# ML estimates for real and hypothetical materials (not simulated directly)

We ran ML-r²SCAN+rVV10 shifted to the HSE06 gap on rhombohedral Sc2GeI2 (R-3m) and found that its refractive index perpendicular to the c axis at 589 nm is 2.61.